ML estimates.

crystal	symmetry	system	method	E_vac − E_VBM [eV]
PuCuTeS	P21/c	(001) surface	ML-r²SCAN	4.91
CrWO₆ (10-10)	R-3	-	ML-r²SCAN	8.31